Machine-learning estimates, not calculations

At the estimated HSE06 level, Ca in place of one Ga atom paired with an extra, interstitial Li atom in zinc-blende GaP shows a binding energy for Ca_Ga(-1) + Li_i(+1) → Ca_Ga–Li_i(0) of 0.53 eV. According to estimated HSE06, a nitrogen interstitial beside barium on the gallium site in β-Ga2O3 has a fixed-charge binding energy (q = +1) of 1.2 eV. According to ML-estimated HSE06, the V_Hf-K_i pair in monoclinic HfO2 has a binding energy of the complex formed via v_Hf(+1) + K_i(+1) → v_Hf–K_i(+2) of 1.61 eV. At the ML-HSE06 level, Ga occupying one Zr site in the first coordination shell of a single O interstitial in m-ZrO2 shows a Fermi-level-dependent binding energy at mid-gap of 0.19 eV. According to surrogate HSE06, Li on Al's site next to Nb on Al's site in wurtzite AlN has an association energy for Li_Al(-2) + Nb_Al(+2) → Li_Al–Nb_Al(0) of 2.39 eV. At the estimated HSE06 level, Be on Si's site next to interstitial Fe in 3C-SiC shows a neutral complex dissociation energy of 4.18 eV. According to surrogate HSE06, the first-neighbour pair formed by S occupying one Ge site and a single Na interstitial in α-Ge has a binding energy of the pair in charge state +1 of 0.63 eV. At the surrogate HSE06 level, substitutional Hf on the Ti sublattice beside Ga at a Ti site in rutile TiO2 shows a binding energy with pair and constituents neutral of 0.01 eV. At the ML-predicted HSE06 level, a nearest-neighbor pair of Zr replacing a Ce atom and C in place of one O atom in fluorite CeO2 shows a binding energy when E_F lies at mid-gap of 0.91 eV. According to estimated DFT-HSE06, an interstitial vanadium atom complexed with substitutional antimony in elemental silicon has a binding energy (positive if they attract) (Sb_Si(+1) + vanadium_i(+1) → Sb_Si–vanadium_i(+2)) of -0.2 eV. According to estimated HSE06, the nearest-neighbour configuration of one Y atom in place of a host Sn atom and the Mn interstitial in rutile SnO2 has a fixed-charge binding energy (q = +2) of 1.85 eV. At the ML-HSE06 level, Nb on Y's site next to Zr on Y's site in bixbyite Y2O3 shows a charge-conserving binding energy for Nb_Y(+1) + Zr_Y(+1) → Nb_Y–Zr_Y(+2) of -0.09 eV. According to ML-estimated HSE06, S at a site normally held by Se paired with one N atom in an interstitial position at nearest-neighbour distance in 2H-WSe2 has a binding energy (attraction positive) for S_Se(0) + N_i(+2) → S_Se–N_i(+2) of 0.17 eV. According to surrogate HSE06, the nearest-neighbour pair of the N_i defect and Be on the Al sublattice in theta-Al2O3 has a pair binding energy at total charge +1 of 1.92 eV. At the ML-estimated HSE06 level, Mg replacing a Ga atom next to a Fe atom at an interstitial site in wurtzite GaN shows a binding energy with pair and constituents neutral of 3.39 eV. According to surrogate HSE06, Sn on Si's site next to Sn on Si's site in quartz (SiO2) (P3221) has a binding energy of the neutral pair of -0.15 eV.